Estimates, from a fitted model

Columns: ML-estimated C_11 [GPa]; ML-estimated ΔH_f [eV/atom]; ML-estimated melting point [K]
Cu0.83Zn0.17 | 166 -0.06 1214
Ba3ZnAs2O9 | 137 -2.49 1617
Cu0.93Au0.07 | 181 -0.02 1265
Zr0.9C0.1N0.56 | 379 -1.61 2693
GeC (germanium carbide) | 399 0.12 2030
HoNi2Al2C | 228 -0.61 1738
VErSe4 | 96 -1.21 1373
KCl0.31Br0.69 | 36.7 -2.11 976
P63mc GaN0.98O0.02 | 358 -0.76 2377
SrGe3B | 123 -0.31 1079
Ta3F2 | 287 -1.29 1766
Ca(NTe3)2 | 51 -0.09 809
K2IrI6 | 20.8 -0.83 752
Ti0.9Rh0.1B1.97 | 617 -1.00 3118
Eu0.25Ba0.75AgAs | 109 -0.85 1397
Cr0.96Mn0.04 | 337 0.07 1996
YNi2Ga2C | 218 -0.53 1481
Au3Co | 186 0.10 1190
BeTePtS2 | 106 -0.59 1305
Pm-3m Ca3AsF3 | 136 -3.17 1705
PtC (platinum carbide) | 284 0.29 1492
ZnAl4Ca2O9 | 151 -3.24 1792
PtRhP | 333 -0.65 1572
NbMnTa | 314 -0.12 2089
Fe2.925Ca0.081Mg0.069Al1.9Ge0.1Si2.9O12 | 303 -2.74 1710
Fe0.92Ni0.08 | 202 0.00 1625
PbCaC2O6 | 125 -1.95 1243
Zr2Yb2O7 | 326 -3.76 2542
MoMn11Y | 170 -0.06 1515
VMnB | 444 -0.55 2123
Ce0.2La1.8C2.949 | 150 -0.36 1951
P-3m1 O3Si2 | 204 -2.74 1147